Estimates, from a fitted model

# ML-estimated lattice thermal conductivity [W/(m K)]; ML-estimated thermal conductivity k [W/(m K)]
Al2Ce5Ru3, 2.85 1.89
Fe$_{2}$MnSn$_{0.8}$Sb$_{0.2}$, 3.44 5.5
Eu$_{0.96}$Fe$_{3.68}$Co$_{0.32}$Sb$_{11.94}$, 1.55 1.53
LuOs$_{1.92}$Ir$_{0.08}$, 7.1 9.2
Fe$_{4}$CrAs$_{2}$, 3.64 3.03
Tm$_{5}$(SnP)$_{2}$, 3.12 10.0
GeBiTe$_{3}$, 0.73 0.71
CaZn$_{2}$Re$_{9}$Sb$_{2}$As$_{21}$, 3.53 3.30
La$_{0.63}$Ce$_{0.27}$Ru$_{4}$Sb$_{12}$, 1.70 2.15
Co$_{0.995}$Pd$_{0.005}$As$_{2}$, 14.4 11.1
Ca5Ga2Sb6, 1.20 1.38
SbMnI, 1.54 1.53
Sc$_{3}$GeSbTe$_{7}$, 0.89 0.80
DySiAu, 5.5 6.9
Ti$_{0.8}$Co$_{0.96}$Ni$_{0.04}$Sb, 5.6 9.9
Ta$_{0.81}$CoBi$_{0.9}$Sb$_{0.1}$, 2.56 2.59
TbAs2O2, 4.78 8.1
CuAl4SAu3O7, 10.9 4.33
Tm(BiSe$_{2}$)$_{3}$, 0.98 0.75
NdAuAl, 3.32 9.4
Pnnm In$_{0.94}$Ga$_{0.06}$S, 3.25 2.71
Ta$_{0.81}$Co$_{0.95}$Ir$_{0.05}$Sb, 2.79 3.46
Ti$_{5}$AlPb$_{3}$, 3.66 3.19
Nb$_{0.86}$Co$_{0.92}$Ni$_{0.08}$P, 7.9 6.5